Surrogate-model predictions

| Formula | Functional | Remark | Work of separation [J/m²] |
|---|---|---|---|
| Ca(111) on SrO(110) (rock salt structure) | ML-estimated r2SCAN+rVV10 | this method failed a lab check: a work of adhesion's change between two substrates | 1.2 |
| Fm-3m HfC(100) on Pnna GeAsSe(001) | ML-estimated r2SCAN+rVV10 | this method failed a lab check: work of separation | 0.5 |
| Cmcm Hf3AlN (001)/P63/mcm Zr5Al3C (10-10) | ML-estimated r2SCAN+rVV10 | - | 3 |
| P21/c LaTaO4(100) on P63/m Si3N4(10-10) | ML-estimated r2SCAN+rVV10 | - | 2.5 |